- Tl5AtCl4 (C2/m, No. 12): ML-r2SCAN+rVV10 hole mass 0.47 mₑ
- C8H14S4 (P-1, No. 2): ML-r2SCAN+rVV10 hole mass 4.8 mₑ